Estimated by a model fitted to DFT

CuAu-type InGaAs2, S_As-K_i pair, an ordered alloy / ML-predicted HSE06 / binding energy (positive if they attract) (Fermi level at the conduction band's bottom) -0.23 eV
α-quartz SiO2 [P3221], Ba on Si's site next to interstitial H / ML-HSE06 / pair binding energy (Ba_Si(+1) + H_i(+1) → Ba_Si–H_i(+2)) 1.19 eV
SnO2 [P42/mnm], Si migration by the interstitial mechanism, rutile, charge +2 / ML-estimated r2SCAN / migration enthalpy 1.12 eV
diamond-cubic Ge, Bi on the Ge sublattice paired with one O atom in an interstitial position at nearest-neighbour distance / estimated HSE06 / complex binding energy with E_F at the conduction band's bottom 0.01 eV
monoclinic HfO2 [P21/c], nearest-neighbour configuration of the Fe interstitial and Y occupying one Hf site / ML-predicted HSE06 / binding energy at E_F = mid-gap 0.42 eV
wurtzite GaN, one Be atom in place of a host Ga atom immediately neighbouring the Mo-on-Ga substitution / estimated HSE06 (remark: shallow levels aren't counted) / depth of the +2/+1 level below the CBM 1.92 eV
3C-SiC, Al on C's site next to interstitial Cu / surrogate HSE06 / energy gain upon Al_C(0) + Cu_i(+1) → Al_C–Cu_i(+1) 0.77 eV
monoclinic zirconium oxide, defect pair of interstitial vanadium and interstitial H / surrogate HSE06 hybrid DFT / binding energy Eb (isolated defects minus complex) for (H_i–vanadium_i)^{1+} formed from H_i^{1+} + vanadium_i^{0} 0.61 eV
monoclinic Ga2O3, Na on Ga's site next to Sc on Ga's site / ML-HSE06 / complex binding energy for total charge -2 0.07 eV
Si-I, Pd_Si-Te_Si pair / surrogate HSE06 / binding energy of the pair in charge state +2 0.85 eV
zinc-blende GaAs, complex of a Se_As substitution and a W_Ga substitution / ML-estimated HSE06 (remark: shallow levels aren't counted) / +1/0 ionization level above the VBM 0.88 eV
zinc-blende CdTe, one Cl atom in place of a host Te atom and one Fe atom in an interstitial position on neighbouring sites / estimated HSE06 / binding energy (positive if they attract) (between neutral defects) 0.24 eV